crystal  method  remark  threshold voltage shift [V]
SiO₂/HfO₂ (amorphous, oxide dipole layer with Pr/Tc = 50/50)  ML-r2SCAN meta-GGA  a learned potential made the glass; this method failed a lab check; the HfO2 is largely crystalline  -0.434
amorphous SiO2/HfO2 with an oxide layer of Sm, at 3.6×10¹⁴ cations/cm²  ML-r2SCAN meta-GGA  a learned potential made the glass; this method failed a lab check; the HfO2 is largely crystalline  -0.492
SiO₂/HfO₂ (amorphous, oxide dipole layer with Be/Ta = 50/50)  ML-r2SCAN meta-GGA  a learned potential made the glass; this method failed a lab check; the HfO2 is largely crystalline  0.017
amorphous SiO2/HfO2 with an oxide layer of 75% Rb and 25% Ba  ML-r2SCAN meta-GGA  a learned potential made the glass; this method failed a lab check; the HfO2 is largely crystalline  -2.050
SiO₂/HfO₂ (amorphous, oxide dipole layer with Sr/Li = 75/25)  ML-r2SCAN meta-GGA  a learned potential made the glass; this method failed a lab check; the HfO2 is largely crystalline  -1.135
amorphous SiO2/HfO2 with an oxide layer of Be  ML-r2SCAN meta-GGA  a learned potential made the glass; this method failed a lab check; the HfO2 is largely crystalline  0.054
SiO₂/HfO₂ (amorphous, oxide dipole layer with Mo/Th = 50/50)  ML-r2SCAN meta-GGA  a learned potential made the glass; this method failed a lab check; the HfO2 is largely crystalline  -0.275
amorphous SiO₂/HfO₂ with a dipole layer of Ho oxide (10.9×10¹⁴ cations/cm²)  ML-r2SCAN meta-GGA  a learned potential made the glass; this method failed a lab check; the HfO2 is largely crystalline  -0.340
SiO₂/HfO₂ (amorphous, oxide dipole layer with Tc/La = 50/50)  ML-r2SCAN meta-GGA  a learned potential made the glass; this method failed a lab check; the HfO2 is largely crystalline  -0.450
amorphous SiO₂/HfO₂ with a dipole layer of Y oxide (10.9×10¹⁴ cations/cm²)  ML-r2SCAN meta-GGA  a learned potential made the glass; this method failed a lab check; the HfO2 is largely crystalline  -0.389
amorphous SiO2/HfO2 with an oxide layer of 75% P and 25% Pb  ML-r2SCAN meta-GGA  a learned potential made the glass; this method failed a lab check; the HfO2 is largely crystalline  -0.700
SiO₂/HfO₂ (amorphous, oxide dipole layer with Mg/Y = 75/25)  ML-r2SCAN meta-GGA  a learned potential made the glass; this method failed a lab check; the HfO2 is largely crystalline  -0.366
amorphous SiO2/HfO2 with an oxide layer of 75% Ta and 25% Tl  ML-r2SCAN meta-GGA  a learned potential made the glass; this method failed a lab check; the HfO2 is largely crystalline  -0.452
SiO₂/HfO₂ (amorphous, oxide dipole layer with B/Ta = 50/50)  ML-r2SCAN meta-GGA  a learned potential made the glass; this method failed a lab check; the HfO2 is largely crystalline  -0.218
a-SiO₂/a-HfO₂ (oxide layer: 50% Mg + 50% Tm, 3.6×10¹⁴ cations/cm²)  ML-r2SCAN meta-GGA  a learned potential made the glass; this method failed a lab check; the HfO2 is largely crystalline  -0.286
SiO₂/HfO₂ (amorphous, oxide dipole layer with Th/Ta = 75/25)  ML-r2SCAN meta-GGA  a learned potential made the glass; this method failed a lab check; the HfO2 is largely crystalline  -0.331
SiO₂/HfO₂ (amorphous, oxide dipole layer with Sr/Sn = 75/25)  ML-r2SCAN meta-GGA  a learned potential made the glass; this method failed a lab check; the HfO2 is largely crystalline  -0.914
amorphous SiO2/HfO2 with an oxide layer of 75% Pm and 25% La  ML-r2SCAN meta-GGA  a learned potential made the glass; this method failed a lab check; the HfO2 is largely crystalline  -0.580
amorphous SiO₂/HfO₂ interface modified by a layer of scandium oxide  ML-r2SCAN meta-GGA  a learned potential made the glass; this method failed a lab check; the HfO2 is largely crystalline  -0.118
SiO₂/HfO₂ (amorphous, oxide dipole layer with Mo/Sn = 50/50)  ML-r2SCAN meta-GGA  a learned potential made the glass; this method failed a lab check; the HfO2 is largely crystalline  -0.174
a-SiO₂/a-HfO₂ (oxide layer: 50% Be + 50% Y, 3.6×10¹⁴ cations/cm²)  ML-r2SCAN meta-GGA  a learned potential made the glass; this method failed a lab check; the HfO2 is largely crystalline  -0.192
amorphous SiO2/HfO2 with an oxide layer of 75% Yb and 25% Sc  ML-r2SCAN meta-GGA  a learned potential made the glass; this method failed a lab check; the HfO2 is largely crystalline  -0.225
SiO₂/HfO₂ (amorphous, oxide dipole layer with Ta/Ag = 75/25)  ML-r2SCAN meta-GGA  a learned potential made the glass; this method failed a lab check; the HfO2 is largely crystalline  -0.496
amorphous SiO₂/HfO₂ interface modified by a layer of tungsten oxide  ML-r2SCAN meta-GGA  a learned potential made the glass; this method failed a lab check; the HfO2 is largely crystalline  -0.222